Estimates, from a fitted model

For each compound: ML-estimated band gap [eV]; ML-estimated thermal conductivity [W/mK]
Mg₀.₉₄Pd₀.₀₆I₂, 3.51 1.37
Cu₀.₈₆₃₄Ag₀.₀₁₇₆Ga₅.₅₄₄Se₇.₅₇₅, 1.89 2.61
ZnSiSb₂ (space group I4̄2d), 1.17 12.5
MgPr₂GeO₆, 5.03 3.85
GeO, 1.97 6.4
Os₂Fe₆O₁₃, 1.33 6.8
BeSiSb2, 1.17 37.7
Cd₃Na₂Si₂S₈, 3.21 1.14
Ge₀.₁Pb₀.₉O₀.₈₁S₀.₁₉, 2.01 1.05
RbBr₀.₉Cl₀.₁, 6.97 1.89
Al0.24Ga0.76P, 2.34 30.0
Cu₀.₉Ni₀.₁C₂NCl₃ (space group C2/c), 2.60 1.40
MgSb, 0.73 2.90
LuMn₀.₅Zn₀.₅O₃ (space group P6₃cm), 2.11 2.50
Cu₀.₉Al₀.₉Se₂.₁, 2.58 2.66
HoInO3, 3.72 9.5
Cu₃VS₃.₇Se₀.₃, 1.35 3.44
Cd₂K₃Cl₇, 5.03 0.99
Tl₁.₈₄Bi₀.₁₆CdGeTe₄, 0.70 0.387
Mn₀.₄₄Ca₀.₅₆BiS₂Cl, 1.44 0.78
MnSb₁.₉Bi₀.₁Se₄, 0.53 1.01
Cd₀.₇₂Be₀.₂₈Te, 2.11 1.94
CoTa₄NdSr₄O₁₇, 3.00 1.49
EuNaSiS₄, 1.88 1.57
VCr2S4 (space group C2/m), 0.94 3.15
SmNaS₃, 2.32 1.14
ZnAlPS, 2.86 12.4
LiAu0.2Cu2.8TiSe4, 1.75 1.63
RbScSe₂S₆, 1.96 0.94
AgZrLaS₄, 1.83 1.02
ZnTa₂Sr₃O₉, 4.47 2.32
TaLi₇O₆ (space group R3), 5.21 3.13